Estimated by a model fitted to DFT

Calculations on the 1NN complex of substitutional Nb on the Hf site with substitutional Lu on the Hf site in ferroelectric orthorhombic HfO2 with ML-HSE06 yield a binding energy in the neutral charge state of 3.51 eV.

With ML-HSE06, we obtain for a Ge atom occupying a Zr site paired with a Mg atom occupying a Zr site in Hf0.5Zr0.5O2 in hafnia's polar orthorhombic form, with Hf and Zr in alternate (001) planes a binding energy (positive if they attract) (between neutral defects) of 0.89 eV.

Calculations on the Li_Si-K_i pair in α-quartz SiO2 (P3221) with surrogate HSE06 yield a binding energy (attraction positive) for Li_Si(-1) + K_i(+1) → Li_Si–K_i(0) of 2.78 eV.

With ML-HSE06, we obtain for the Si-on-Ga substitution and an extra O atom between lattice sites side by side in wurtzite GaN a binding energy (positive if they attract) (Si_Ga(+1) + O_i(0) → Si_Ga–O_i(+1)) of 0.29 eV.

With estimated HSE06, we obtain for the Bi_C-O_C pair in 4H-SiC a binding energy evaluated at mid-gap of 0.29 eV.

Calculations on the Mg_C-Fe_i complex in diamond (C) with ML-HSE06 yield a complex binding energy with E_F at mid-gap of 4.32 eV.

With ML-HSE06, we obtain for the first-neighbour pair formed by an empty Al lattice site and substitutional P on the O site in α-Al2O3 an equilibrium binding energy at the valence band's top of 6.35 eV.

Calculations on the nearest-neighbour configuration of the Ti_Zr substitutional defect and Nb substituting for Zr in monoclinic ZrO2 (P21/c) with ML-HSE06 yield a defect-pair binding energy for Nb_Zr(+1) + Ti_Zr(-1) → Nb_Zr–Ti_Zr(0) of 0.28 eV.